formula  symmetry  system  method  remark  result
a-Ti0.75Nb0.25O2.125  -  -  ML-r2SCAN with HSE06's shift  a learned potential made the glass; this method failed a lab check  predicted band gap energy by the Tauc method 4.0 eV
Ni3Ge on AlAs(110)  -  -  ML-r2SCAN with HSE06 band edges  this method failed a lab check  φ_Bn 0.8 eV
Ba(SHgN)Cl·H2O  Pnma, orthorhombic  -  ML-r2SCAN+rVV10  -  effective mass of electrons 0.6 mₑ
Lu3Ru7P4  C2/m  (112) surface  ML-r²SCAN  -  WF 4.2 eV